Surrogate-model predictions

estimated r²SCAN+rVV10 run on P-3m1 MgBr2(0001) on Fm-3m NaI(100) finished: interfacial work of separation = 0.17 J m-2
estimated r²SCAN+rVV10 run on orthorhombic TiSi(001) on a trigonal BaMg2Bi2(0001) substrate (remark: this method failed a lab check: work of separation) finished: interfacial work of separation = 1.25 J m-2
estimated r²SCAN+rVV10 run on P6/mmm ZrB2(10-11) on P2/c MgWO4(010) (remark: this method failed a lab check: work of separation) finished: interfacial work of separation = 0.99 J m-2
estimated r²SCAN+rVV10 run on cubic SiGe(110) on a monoclinic Al2O3(100) substrate finished: interfacial work of separation = 0.31 J m-2
estimated r²SCAN+rVV10 run on P6/mmm NbB2(10-11) on P63mc ZnO(10-10) (remark: this method failed a lab check: work of separation) finished: interfacial work of separation = 1.53 J m-2
estimated r²SCAN+rVV10 run on orthorhombic FeB(001) on an orthorhombic Ru2Si(010) substrate finished: interfacial work of separation = 3.88 J m-2
estimated r²SCAN+rVV10 run on CsCl-type NdCd(110) on a hexagonal WS2(0001) substrate (remark: this method failed a lab check: work of separation) finished: interfacial work of separation = 0.94 J m-2
estimated r²SCAN+rVV10 run on tetragonal TiAlN2(001) [rock salt (100)] on a cubic YPd3(111) substrate finished: interfacial work of separation = 2.42 J m-2
estimated r²SCAN+rVV10 run on rhombohedral KLaTe2(01-12) on a rhombohedral KNdS2(0001) substrate finished: interfacial work of separation = 0.25 J m-2
estimated r²SCAN+rVV10 run on In(101)/Pd2Si(11−21) (Fe2P type) interface (remark: this method has passed no lab check, and failed one on pairs that react) finished: interfacial work of separation = 1.82 J m-2
estimated r²SCAN+rVV10 run on I4/m Nb5Se4(100) on R-3c GaF3(10-14) (remark: this method failed a lab check: work of separation) finished: interfacial work of separation = 1.13 J m-2
estimated r²SCAN+rVV10 run on hexagonal WC(10-10) on a tetragonal Co2B(101) substrate finished: interfacial work of separation = 4.73 J m-2
estimated r²SCAN+rVV10 run on monoclinic HfZrO4(001) [ferroelectric hafnia (100)] on a tetragonal Ba2HfS4(001) substrate finished: interfacial work of separation = 0.98 J m-2
estimated r²SCAN+rVV10 run on hexagonal YGa2(10-11) on a cubic RuAl(100) substrate finished: interfacial work of separation = 4.56 J m-2
estimated r²SCAN+rVV10 run on rhombohedral As(0001) on a tetragonal YSi2(103) substrate finished: interfacial work of separation = 0.66 J m-2
estimated r²SCAN+rVV10 run on orthorhombic Zr2Se(100) on a bcc Mo(100) substrate finished: interfacial work of separation = 3.12 J m-2
estimated r²SCAN+rVV10 run on rhombohedral CaPtF6(01-12) on a tetragonal HgCdTe2(100) [zincblende (110)] substrate finished: interfacial work of separation = 0.38 J m-2
estimated r²SCAN+rVV10 run on TiO2(101) (I4_1/amd) on a rocksaline MgMoN2(0001) substrate finished: interfacial work of separation = 2.14 J m-2
estimated r²SCAN+rVV10 run on cubic CdS(110) on a cubic PbSe(110) substrate finished: interfacial work of separation = 0.81 J m-2
estimated r²SCAN+rVV10 run on fcc Al(100) on a rock-salt NdN(100) substrate (remark: this method failed a lab check: work of separation) finished: interfacial work of separation = 1.3 J m-2
estimated r²SCAN+rVV10 run on cubic TmMg(110) on a hexagonal Ti5Si3(10-11) substrate finished: interfacial work of separation = 2.62 J m-2
estimated r²SCAN+rVV10 run on R3m InSe(0001) on I41/amd ThCl4(101) finished: interfacial work of separation = 0.17 J m-2
estimated r²SCAN+rVV10 run on cubic LiZn(111) on a cubic PbSe(100) substrate (remark: this method failed a lab check: work of separation) finished: interfacial work of separation = 0.95 J m-2
estimated r²SCAN+rVV10 run on tetragonal TiAl3(001) on a rhombohedral LaCuO3(01-12) substrate finished: interfacial work of separation = 7.62 J m-2
estimated r²SCAN+rVV10 run on Sr(111)/Ni2B(112) (CuAl2 type) interface (remark: this method has passed no lab check, and failed one on pairs that react) finished: interfacial work of separation = 2.64 J m-2
estimated r²SCAN+rVV10 run on hexagonal LiPd(10-10) on a cubic Si(100) substrate (remark: this method failed a lab check: work of separation) finished: interfacial work of separation = 3.12 J m-2
estimated r²SCAN+rVV10 run on Hf(0001)/Ni2B(101) (CuAl2 type) interface (remark: this method has passed no lab check, and failed one on pairs that react) finished: interfacial work of separation = 4.9 J m-2
estimated r²SCAN+rVV10 run on Imm2 Cu2GeTe3(101) on P63mc InN(0001)A (remark: this method failed a lab check: work of separation) finished: interfacial work of separation = 2.32 J m-2
estimated r²SCAN+rVV10 run on antiperovskite Ti3InN(100) on a fcc Pt(100) substrate finished: interfacial work of separation = 5.2 J m-2
estimated r²SCAN+rVV10 run on Pm-3m CoAl(110) on P213 PdGa(111) finished: interfacial work of separation = 3.16 J m-2
estimated r²SCAN+rVV10 run on rhombohedral Bi3Se4(0001) on an orthorhombic FeAl6(001) substrate finished: interfacial work of separation = 1.5 J m-2
estimated r²SCAN+rVV10 run on bcc V(100) on an orthorhombic KAuO2(010) substrate (remark: this method failed a lab check: work of separation) finished: interfacial work of separation = 0.32 J m-2